Learned estimates of DFT results (not simulated directly)

With ML-DFT-r2SCAN, we obtain for strontium pyroniobate [C2/m] a n of 1.79.

With ML-DFT-r2SCAN, we obtain for Co3As2Ge2 [C2/m] an interband part of Im ε(ω) at a photon energy of 0.5 eV of 34.1.